To the reader: each result here is what a machine-learned model estimates the named functional would give, not a calculation or measurement. Some random noise has been added.

Note that the ML-estimated HSE06 hybrid DFT E_b for neutral pair from neutral constituents (> 0 is attractive) for P on O's site next to interstitial Au in monoclinic ZrO2 (P21/c) is 2.09 eV.
We report the ML-estimated HSE06 hybrid DFT complex binding energy (positive = bound) for neutral pair from neutral constituents for the Vac_S-Ti_i complex in 2H-tungsten disulfide (P63/mmc) as 2.1 eV.
Note that the ML-estimated HSE06 hybrid DFT Eb (energy released on pairing) for neutral defects for a bromine–silver defect pair (Br_Te–Ag_Cd) in zinc-blende cadmium(II) telluride is 1.4 eV.
The complex binding energy for neutral defects (energy released on pairing) that ML-estimated HSE06 hybrid DFT assigns to the carbon-platinum pair (CSi–PtSi) in β-Si3N4 is 1.37 eV.
With the ML-estimated HSE06 hybrid DFT functional, the binding energy (positive if they attract) (between neutral defects) for a defect pair of an interstitial Mn atom and a S monovacancy (Mn_i–V_S) in molybdenite (molybdenum disulphide) (P63/mmc, hexagonal) works out to about 1.2 eV.
We report the ML-estimated HSE06 hybrid DFT complex binding energy for neutral defects (positive means attraction) for interstitial C next to interstitial C in zinc-blende ZnSe (F-43m) as 3.7 eV.
Density functional theory with ML-estimated HSE06 hybrid DFT puts the complex binding energy (isolated defects minus complex) for neutral pair from neutral constituents for Nᵢ–As(O) in hexagonal lanthanum sesquioxide (P3̄m1, no. 164) at 1.0 eV.
With exchange and correlation described by ML-estimated HSE06 hybrid DFT, the binding energy for neutral defects (positive = bound) for a vacancy of Al next to P on O's site in rhombohedral LaAlO3 (R-3c) is 5.09 eV.
Applied to the (Ta<sub>i</sub>–Na<sub>Ti</sub>) defect complex in rutile (O<sub>2</sub>Ti), ML-estimated HSE06 hybrid DFT gives the pairing energy (positive if bound) for neutral pair from neutral constituents as 6.9 eV.
Property: E$_b$ for neutral pair from neutral constituents (positive if bound); system: the (Zn$_\text{Al}$ + Sb$_\text{As}$) complex in zinc-blende aluminium arsenide (#216); ML-estimated HSE06 hybrid DFT value: 0.8 eV.
The predicted pairing energy (positive = bound) for neutral defects for P on O's site next to interstitial Pd in cubic Y2O3 (Ia-3), using ML-estimated HSE06 hybrid DFT, is 4.57 eV.
Note that the ML-estimated HSE06 hybrid DFT binding energy E_b (positive = bound) for neutral defects for the Co(W)-Vac(W) associate in 2H-S2W is about 0.3 eV.
We consider a pair of adjacent defects in ML WSe₂ comprising the Ag adatom and the B adatom, for which the ML-estimated HSE06 hybrid DFT neutral-state binding energy is 0.8 eV.
For interstitial F next to interstitial Ni in 2H-MoS2 (P63/mmc), we find the ML-estimated HSE06 hybrid DFT binding energy (positive if they attract) (between neutral defects) to be 1.17 eV.
Note that the ML-estimated HSE06 hybrid DFT pairing energy for neutral pair from neutral constituents (positive means attraction) for lanthanum substituting for boron next to interstitial silver in zinc-blende boron monoarsenide is 1.8 eV.
If you need the pair binding energy (positive if bound) for neutral pair from neutral constituents for the complex formed by Na in an interstitial position and F in an interstitial position in theta-Al2O3, ML-estimated HSE06 hybrid DFT gives about 5.21 eV.
Estimated complex binding energy (neutral defects, positive = bound) for fluorine replacing oxygen adjacent to hydrogen replacing oxygen in zinc oxide (ZnO) (ML-estimated HSE06 hybrid DFT): 0.8 eV.
